A fitted model's guesses for possibly hypothetical materials (not first-principles results):

Sr2YTaO6 (space group P21/c), As on O's site; ML-DD-RSH-CAM (remark: further charges may be stable); acceptor level (0/-) above Ev 4.29 eV
Rb2CeNpS4 (space group P2/m); ML-r2SCAN; static k value 12.5
RuAl(110) on ThO2(110) (fluorite structure); ML-r2SCAN+rVV10 (remark: this method failed a lab check); work of separation (WoS) 1.25 J m⁻²
amorphous Hf48Sb28Al24 oxide; ML-r2SCAN+rVV10 (remark: a learned potential made the glass); density 7.13 g/cm^3
Hg₁₀Si₆F (space group I4̄2m); ML-r2SCAN; predicted energy gap 0.00 eV
WSi₂O₆ (space group C2/c); ML-r2SCAN+U; effective mass of electrons 10.9 m0
amorphous W45Hf42B13 oxide; ML-r2SCAN with HSE06's shift (remark: a learned potential made the glass; this method failed a lab check); predicted Tauc band gap 4.22 eV
junction between Sr₀.₅Ba₀.₅TiO₃ and BiInO₃ grown on Ba₀.₅Pb₀.₅TiO₃(001); an ML model of a dielectric-dependent hybrid + spin-orbit coupling (remark: this method failed a lab check); valence band offset ΔEv (positive if lower in BiInO₃) -0.56 eV
Fe₈₅B₁₂P₃ metallic glass (at.%); ML-r2SCAN (remark: a learned potential made the glass); ΔE_form 0.05 eV/atom
Ac2H4Se (space group R-3m); ML-r2SCAN; predicted energy gap 3.07 eV
Im-3m Ta(110) on Pnma GeSe(100); ML-r2SCAN+rVV10 with HSE06 band edges (remark: this method failed a lab check); electron Schottky barrier 0.38 eV
a-Ge₂₅As₂₄Te₂₅S₂₆ (at.%); an ML model of a learned potential; density 4.28 g/cm^3
SrAg4As2 (space group Pm-3m); ML-HSE06; predicted energy gap 0.00 eV
Al₂AuSc (space group P4/mmm), (101) facet; ML-r2SCAN; vacuum work function 3.92 eV
junction between GaN and Al₀.₈₁₂₅In₀.₁₈₇₅N grown on In₀.₃₇₅Ga₀.₆₂₅N(0001); ML-HSE06 + spin-orbit coupling (remark: this method failed a lab check); conduction band offset ΔEc (positive if lower in GaN) 0.46 eV
amorphous Ge89La11 oxynitride with 22% N; ML-r2SCAN (remark: a learned potential made the glass); energy of formation per atom -1.87 eV/atom